Task: estimate the ML-r2SCAN result for TlAgRuF6 (space group C2).
Answer: distance to the next valence band of its spin 0.55 eV